Estimates, from a fitted model

# ML-estimated band gap [eV]; ML-estimated thermal conductivity [W/(m K)]; ML-estimated ε_∞; ML-estimated thermal expansion coefficient [10⁻⁶/K]
tetragonal TiTl<sub>2</sub>Ag<sub>2</sub>S<sub>4</sub> (space group P4<sub>2</sub>/mcm) is 1.84 0.447 6.8 16
NaIn<sub>0.5</sub>Ga<sub>0.5</sub>Te<sub>2</sub> is 1.38 0.72 7.7 24
hexagonal Al<sub>0.6</sub>C<sub>0.4</sub>N (space group P6<sub>3</sub>mc) is 4.94 13.0 3.79 6.8
HoAgTe2 is 1.21 0.92 9.3 13
K3Ta2PSe11 is 1.67 0.71 5.8 28
ordered KAg<sub>5</sub>Te<sub>1.5</sub>Se<sub>1.5</sub> is 0.63 0.209 8.9 26
tetragonal Ba<sub>2</sub>MnCs<sub>0.05</sub>Ag<sub>1.81</sub>Se<sub>2</sub>O<sub>2</sub> (space group I4/mmm) is 1.22 1.19 6.6 16
Ce<sub>2</sub>AsCl<sub>3</sub> is 2.02 1.37 4.99 17
ZnBi<sub>0.12</sub>Sc<sub>1.88</sub>S<sub>4</sub> is 1.96 2.86 6.2 9
K0.5Cs0.5CCl3 is 4.74 0.69 2.59 40
rhombohedral Mn<sub>0.32</sub>Fe<sub>0.68</sub>CO<sub>3</sub> (space group R-3c) is 3.53 3.35 3.24 11
CuB3Se5 is 2.57 7.1 7.4 9
HoP<sub>5</sub> (holmium pentaphosphide) is 0.68 4.58 10.9 9
GdBiW<sub>2</sub>O<sub>9</sub> is 3.49 1.47 4.99 7.8
K2Mo3S3O16 is 2.97 1.99 3.53 26
Ga0.95In0.05As is 1.33 17.0 11.0 6.3
Cs2SnI5.82Cl0.18 is 1.30 0.397 4.49 40
Sr<sub>3</sub>Al<sub>2</sub>P<sub>4</sub> is 1.98 2.39 7.3 11
TlHg<sub>3</sub>Sb<sub>2</sub>Cl<sub>3</sub> is 1.70 0.56 7.3 25
Cs2ZnSn3S8 is 2.77 0.75 4.51 18
Sr0.03Pb0.97O is 2.35 2.25 6.2 20
Rb<sub>0.04</sub>Cs<sub>1.96</sub>MgSn<sub>3</sub>Se<sub>8</sub> is 1.94 0.52 5.2 20
KInO<sub>2</sub> is 3.81 5.9 3.53 14
In<sub>1.46</sub>Ga<sub>0.54</sub>HgSe<sub>4</sub> is 1.58 0.95 7.5 9
Sn<sub>0.2</sub>Ge<sub>0.8</sub>S<sub>2</sub> is 3.14 2.55 5.2 10
Sn<sub>0.88</sub>Co<sub>0.12</sub>O<sub>2</sub> is 3.41 20.3 4.17 5.3
NbCuO<sub>2</sub> is 1.19 11.1 9.1 9
Eu<sub>2</sub>VCr<sub>3</sub>Te<sub>2</sub>O<sub>16</sub> is 2.28 3.41 4.85 6.5
Cs<sub>0.92</sub>Li<sub>0.08</sub>F is 9.49 0.59 2.19 35
ZrTi<sub>0.97</sub>Mn<sub>0.03</sub>O<sub>4</sub> is 3.43 3.59 5.3 7.0
K<sub>0.5</sub>Li<sub>0.5</sub>BrO<sub>3</sub> is 5.57 1.07 2.80 48
Cd<sub>1.9</sub>Co<sub>0.1</sub>Re<sub>2</sub>O<sub>7</sub> is 0.32 3.63 8.2 4.9